Note: every value here is a machine-learned estimate of the named method's result; none was calculated or measured. Some random noise has been added.

Density functional theory with surrogate r²SCAN puts the relaxed separation work for Y₂O₃ (110) covered first with 0.58 ML of N and then with V (110) (remark: not checked against measurements) at 1.2 J/m2.
If you need the work of separation (relaxed separated slabs minus the joined interface, per unit area, with the impurity on its preferred side) for the interface between NiAl (110) and YB₂ (101̄1) containing 5.3e14 O atoms per square centimetre (remark: not checked against measurements), surrogate r²SCAN gives 0.6 J/m2.
We consider KCl (001) covered first with 6.0 atoms of O per square nanometre and then with Au (111) (remark: this method failed a lab check: a work of adhesion's change between two substrates), for which the surrogate r2SCAN+rVV10 relaxed film-substrate work of separation is 0.3 J/m2.
Entry for Ce (111) on ZrC (001) with 0.17 ML of N where the two meet (remark: not checked against measurements): surrogate r²SCAN work of separation (relaxed, with the impurity staying on whichever surface gives the lower energy) = 2.4 J/m2.
What does surrogate r2SCAN+rVV10 give for the film-substrate work of separation (including relaxation, with the impurity remaining on the surface where it is more stable) of Au (001) deposited over B at 4.0 atoms per nm² on rutile-type GeO₂ (100) (remark: this method failed a lab check: a work of adhesion's change between two substrates)? 0.9 J/m2.
Result for an interface holding H at a dose of 4.6e14 cm^-2 between Ir (111) and MoB₂ (011̄2) (remark: this method has passed no lab check, and failed one on pairs that react), surrogate r2SCAN+rVV10 level, work of separation after relaxation: about 3.3 J/m2.
With surrogate r²SCAN, the separation energy per unit area (after relaxation, impurity kept on the side that minimizes the energy) for the Nb (110)/tetragonal zirconia-type HfO₂ (101) interface with a sheet density of 1.5e14 Si atoms per cm² (remark: not checked against measurements) is 1.4 J/m2.
The short answer is that the surrogate r²SCAN work of separation after relaxation for rutile-type TiO₂ (110) covered first with an amount of H equivalent to 0.19 ML and then with Ag (111) (remark: not checked against measurements) is 0.7 J/m2.
Within the surrogate r2SCAN+rVV10 approximation, the relaxed work of separation (cost per unit area of detaching the film, with the impurity on the more favourable face) for the interface between Hf (0001) and CoSi (001) containing C at a coverage of 1.83 ML (remark: this method has passed no lab check, and failed one on pairs that react) takes the value 2.00 J/m2.
The relaxed separation energy per unit area for Rh (111)/MgF₂ (101) with P impurities at 4.9e14 cm⁻² between film and substrate (remark: not checked against measurements), according to surrogate r²SCAN, is about 0.2 J/m2.
The surrogate r2SCAN+rVV10 data give the film-substrate work of separation (including relaxation, with the impurity remaining on the surface where it is more stable) for the Tl (0001)/Ti₂N (110) boundary decorated with P at a coverage of 0.60 ML (remark: this method has passed no lab check, and failed one on pairs that react) as 1.4 J/m2.
The surrogate r²SCAN result for the interfacial work of separation of the Bi (0001)-on-OsB₂ (110) interface carrying Cl impurities at 1.1e15 cm⁻² (remark: not checked against measurements) is about 0.3 J/m2.
Evaluating the work of adhesion (energy per area to part the interface into relaxed surfaces, leaving the impurity where the energy is lower) for the interface between TiN (001) and BaO-ended BaTiO₃ (001) containing Mn at a coverage of 1/4 ML (remark: this method failed a lab check: a work of adhesion's change between two substrates) with surrogate r2SCAN+rVV10 gives about 1.06 J/m2.
For Pt (111) in contact with β-gallia-type Ga₂O₃ (100) across an interface containing 5.7e14 N atoms per square centimetre (remark: not checked against measurements), the surrogate r²SCAN relaxed work of adhesion is about 0.0 J/m2.
For a layer of V (110) on a substrate of rutile-type TiO₂ (100) with 0.38 ML of S sandwiched between them (remark: this method failed a lab check: a work of adhesion's change between two substrates), the surrogate r2SCAN+rVV10 interfacial work of separation (both surfaces relaxed, impurity retained by the one that binds it more strongly) is 0.9 J/m2.
The work of separation (relaxed, with the impurity staying on whichever surface gives the lower energy) that surrogate r2SCAN+rVV10 assigns to Mo (110) deposited over 0.20 ML of O on tetragonal zirconia-type ZrO₂ (101) (remark: this method failed a lab check: a work of adhesion's change between two substrates) is 1.8 J/m2.
